Predictions of a model fitted to DFT for known or invented materials (not first-principles results):

crystal	space group	theory	result
Ca2Pd7	R-3m	ML-r2SCAN meta-GGA	K0 121 GPa
Ca2In3Ga2	C2/m	ML-r2SCAN meta-GGA	predicted band-gap energy 0.00 eV